Machine-learning estimates, not calculations

Formula, Method, Work of separation [J/m²]
tetragonal Nb21S8(100) on top of tetragonal VNi3(001), ML-estimated r2SCAN+rVV10, 4.03
rhombohedral PdCoO2(01-15) on top of α-Ti3SiC2(0001), ML-estimated r2SCAN+rVV10, 5.12